A (100) slab of Sr₃GaSb₃ [Pnma] (from the bulk band edges) was studied in ML-hybrid DFT (HSE06), where its CBM depth below vacuum equals 2.89 eV.
Within ML-hybrid DFT (HSE06), a (0001) slab of GaOF [R3̄m] (from the bulk band edges) is found to have a CBM depth below vacuum of 4.84 eV.
Within ML-DFT (r2SCAN), a (110) slab of Ag₂CdGeTeS₃ [Cm] (from the bulk band edges) is found to have a CBM depth below vacuum of 4.85 eV.
A (100) slab of zinc tantalate [Imm2] (from the bulk band edges) was studied in ML-DFT (r2SCAN), where its CBM depth below vacuum equals 3.97 eV.
A (311) slab of gallium nitride [Fm3̄m] (from the bulk band edges) was studied in ML-hybrid DFT (HSE06), where its CBM depth below vacuum equals 3.46 eV.
Within ML-DFT (r2SCAN), a (101) slab of SrCu₂O₃ [Cmmm] (from the bulk band edges) is found to have a CBM depth below vacuum of 3.25 eV.
Within ML-DFT (r2SCAN), a (110) slab of LiCa₄Si₄N₈F [P4nc] (from the bulk band edges) is found to have a CBM depth below vacuum of 0.95 eV.
A (001) slab of PbGe(SO₄)₂ [C2/c] (from the bulk band edges) was studied in ML-DFT (r2SCAN), where its CBM depth below vacuum equals 2.03 eV.
Within ML-r²SCAN+rVV10, the (010) surface of CHLiN2 [P212121] (from the bulk band edges) is found to have a CBM depth below vacuum of 1.00 eV.
The (001) surface of Er(OH)2Cl [P21/m] (from the bulk band edges) was studied in ML-r²SCAN+rVV10 (remark: 4f levels left out), where its CBM depth below vacuum equals 2.25 eV.
Within ML-r²SCAN+rVV10, the (001) surface of BaBeTe2 [C2/c] (from the bulk band edges) is found to have a CBM depth below vacuum of 2.85 eV.
The (101) surface of Sr2HgWO6 [I4/m] (from the bulk band edges) was studied in ML-r²SCAN+U, where its CBM depth below vacuum equals 2.46 eV.
A (110) slab of Zn₄B₆O₁₂Te [I4̄3m] (from the bulk band edges) was studied in ML-hybrid DFT (HSE06), where its CBM depth below vacuum equals 2.18 eV.
Within ML-hybrid DFT (HSE06), a (110) slab of Ba₂Ag₃VS₆ [C2/c] (from the bulk band edges) is found to have a CBM depth below vacuum of 4.04 eV.
The (110) surface of Mg2GeO4 [I-42d] (from the bulk band edges) was studied in ML-DFT (r2SCAN), where its CBM depth below vacuum equals 3.73 eV.
Within ML-DFT (r2SCAN), the (100) surface of CdSiAs2 [Pna21] (from the bulk band edges) is found to have a CBM depth below vacuum of 3.99 eV.
The (110) surface of ReS2F3 [Cmcm] (from the bulk band edges) was studied in ML-hybrid DFT (HSE06), where its CBM depth below vacuum equals 4.53 eV.
Within ML-hybrid DFT (HSE06), the (010) surface of Ba9Sr3Si3GeO2 [P21/c] (from the bulk band edges) is found to have a CBM depth below vacuum of 1.52 eV.
Within ML-r²SCAN+rVV10, a (0001) slab of Be₁₀In₅Ag₃Au₂Se₂₀ [P6₃/mmc] (from the bulk band edges) is found to have a CBM depth below vacuum of 4.44 eV.
Within ML-r²SCAN+rVV10, a (021) slab of KBaTaS₄ [Pnma] (from the bulk band edges) is found to have a CBM depth below vacuum of 2.63 eV.
Within ML-hybrid DFT (HSE06), a (010) slab of GaAl₂P₃ [Cc] (from the bulk band edges) is found to have a CBM depth below vacuum of 3.71 eV.
Within ML-hybrid DFT (HSE06), a (010) slab of Ba₂ZnBi₂ [Ibam] (from the bulk band edges) is found to have a CBM depth below vacuum of 2.40 eV.
The (001) surface of Sr2ScVO6 [P21/c] (from the bulk band edges) was studied in ML-DFT (r2SCAN), where its CBM depth below vacuum equals 3.11 eV.
The (001) surface of Ca2Ge [Pnma] (from the bulk band edges) was studied in ML-hybrid DFT (HSE06), where its CBM depth below vacuum equals 1.91 eV.
A (110) slab of Sb₃N₅ [C2/c] (from the bulk band edges) was studied in ML-DFT (r2SCAN), where its CBM depth below vacuum equals 4.00 eV.
A (101) slab of PaBO₄ [I4₁/amd] (from the bulk band edges) was studied in ML-hybrid DFT (HSE06), where its CBM depth below vacuum equals 3.26 eV.
A (101) slab of Zn₃Sn(PO₄)₄ [Pm] (from the bulk band edges) was studied in ML-DFT (r2SCAN), where its CBM depth below vacuum equals 6.01 eV.
A (011̄) slab of C₁₈H₂₀CuAs₄O₆ [P1̄] (from the bulk band edges) was studied in ML-r²SCAN+rVV10, where its CBM depth below vacuum equals 3.64 eV.
The (100) surface of Pb4MoTi3O12 [I4mm] (from the bulk band edges) was studied in ML-DFT (r2SCAN), where its CBM depth below vacuum equals 3.28 eV.
The (10-11) surface of CaAl2Hf2O8 [P-3] (from the bulk band edges) was studied in ML-hybrid DFT (HSE06), where its CBM depth below vacuum equals 1.64 eV.
A (101) slab of La₂BiAgS₅ [Pnma] (from the bulk band edges) was studied in ML-hybrid DFT (HSE06), where its CBM depth below vacuum equals 3.76 eV.
Within ML-DFT (r2SCAN), a (110) slab of ZrWO₅ [C2/c] (from the bulk band edges) is found to have a CBM depth below vacuum of 5.40 eV.